- C₂Ge₂Hf₃ [R3̄m], (0001)-oriented surface: ML-GGA-PBEsol work function Φ 5.14 eV
- Nb(110) on Mo2N(001) (anti-anatase structure): ML-r²SCAN+rVV10 (remark: this method failed a lab check) W_sep 4.25 J m⁻²
- F₆KORbW [P2₁/c], (010)-oriented surface: ML-r²SCAN+U+rVV10 γ_surf 0.25 J m⁻²
- amorphous Al17Se54Te29: ML-r²SCAN with HSE06's shift (remark: a learned potential made the glass; this method failed a lab check) predicted optical band gap (Tauc) 0.89 eV
- ClF₄Y [P6₃/m]: ML-r²SCAN static k value 10.5
- amorphous Sn68In18Mg14 oxide: ML-r²SCAN+rVV10 (remark: a learned potential made the glass) formation energy -1.88 eV atom⁻¹
- C₂₂H₄₂ [P3]: ML-r²SCAN static k value 3.74
- Bi₃Ca₃La [P6̄2m], (112̄1)-oriented surface: ML-r²SCAN+rVV10 ionization energy 3.81 eV
- NiTe₂/1L SnSe₂ junction: ML-r²SCAN+rVV10 with HSE06 band edges (remark: this method failed a lab check) electron injection barrier 0.16 eV
- BaFeH₈Mg₂ [P3̄m1]: ML-r²SCAN κ_L (avg., isotopically pure, 300 K, r2SCAN-BTE) 6.4 W/mK
- Li2CoSiO4 [Pmn21], neutral O vacancy, O-rich: ML-r²SCAN+U defect formation energy 6.03 eV
- PdSI2 [P-1]: ML-r²SCAN+rVV10 m_h* 1.05 m_0
- Fm-3m Pt(110) on I4/mmm Ba2ZrO4(001): ML-r²SCAN+rVV10 (remark: this method failed a lab check) W_sep 1.64 J m⁻²
- CdSc on amorphous HfO2: ML-r²SCAN (remark: a learned potential made the glass; this method failed a lab check) Φ_m,eff 3.36 eV
- Bi₇O₁₈Ta₃ [P1], Ta-on-Bi antisite defect, at the allowed chemical potentials that minimize its formation energy: ML-r²SCAN with HSE06 band edges (remark: further charges may be stable) defect formation energy E^f for a mid-gap Fermi level 0.49 eV
- Sc3ReC4 [Immm], (017) surface: ML-r²SCAN work function Φ 3.43 eV
- NH4Co(NH3)F4 [C2/m]: ML-HSE ε_inf 2.40
- scheelite AsHoO₄: ML-r²SCAN (remark: without LO-TO splitting) top zone-centre optical mode 833 cm-1
- Cl₆CoKY [P312]: ML-r²SCAN+rVV10 CBM effective mass 36 m_0
- C₂NdTi₃ [P6₃/mmc], (0001)-oriented surface: ML-r²SCAN energy of hydrogen adsorption with the regularized-restored SCAN (r²SCAN) functional -1.35 eV
- KGeP [R-3m]: ML-HSE predicted band gap 0.97 eV
- Ti3V on amorphous Al2O3: ML-r²SCAN (remark: a learned potential made the glass) work of separation with slabs frozen at the interface geometry 4.07 J m⁻²
- La₂Se₄Zn [Fd3̄m], neutral vacant Zn site, Zn-rich limit: ML-r²SCAN+rVV10 defect formation energy 3.07 eV
- PbS [Cmcm], interstitial Ag: an ML model of the study of a defect (r²SCAN+rVV10, against HSE06's band edges) (remark: further charges may be stable) ΔH_f of the defect at E_F = E_VBM + E_g/2 in its most favorable growth limit 0.75 eV